Estimated by a model fitted to DFT

formula; theory; remark; work of separation [J/m²]
P4/mmm FePd(001)/P63/mmc LaSeF(10-10) interface; surrogate r²SCAN+rVV10; this method failed a lab check: work of separation; 1.25
I4/mcm CuAl2(211) on P4/mmm CoPt(101); surrogate r²SCAN+rVV10; -; 3.74
I4/mmm TiAl3(001)/Pbcn FeAl3Si2(001) interface; surrogate r²SCAN+rVV10; -; 3.53
Fm-3m ZrB12(111) on P63/mmc Tc(10-11); surrogate r²SCAN+rVV10; -; 6.08
P42/m La2Pd2O5(110)/P42/mnm SnO2(101) interface; surrogate r²SCAN+rVV10; -; 1.86
I4/mcm Ta2B(211) on Fm-3m RbH(110); surrogate r²SCAN+rVV10; this method failed a lab check: work of separation; 1.03
Pnma NdBO3(101)/P4/mmm K2PdCl4(001) interface; surrogate r²SCAN+rVV10; -; 0.45
Pnnm OsP2(101)/Fd-3m ZnAl2O4(100) interface; surrogate r²SCAN+rVV10; -; 2.33
Im-3m Li(110)/R-3m Y2C(0001) interface; surrogate r²SCAN+rVV10; -; 1.26
Cmcm ZrSi2(021)/Fm-3m Ca(110) interface; surrogate r²SCAN+rVV10; -; 1.99
Fm-3m NbN(100)/P-3m1 Sc2C(10-10) interface; surrogate r²SCAN+rVV10; -; 2.8
Pm-3m HoTl(110)/Fm-3m PbSe(100) interface; surrogate r²SCAN+rVV10; this method failed a lab check: work of separation; 1.19